# Machine-learning estimates for materials that may not exist (not simulated directly)

TiCu on InAlAs$_{2}$(110) by ML-r²SCAN → interface energy E$_{int}$ 0.05 J/m2
Zr$_{2}$Ag on AlGaAs$_{2}$(110) by ML-r²SCAN → interface energy E$_{int}$ -0.55 J/m2